Surrogate-model predictions

| crystal | symmetry | case | functional | result |
|---|---|---|---|---|
| alpha-quartz SiO2 | P3221, trigonal | complex formed by a strontium atom occupying a silicon lattice site and a carbon atom occupying a silicon lattice site | estimated DFT-HSE06 | E_bind for (C_{Si}-Sr_{Si})^+ from C_{Si}^0 + Sr_{Si}^+ (positive means attraction) 1.99 eV |
| diamond cubic Si | - | complex formed by a substitutional germanium dopant and a substitutional chromium dopant | ML-estimated DFT-HSE06 | E_bind for (Cr_{Si}-Ge_{Si})^+ from Cr_{Si}^+ + Ge_{Si}^0 (positive means attraction) 0.11 eV |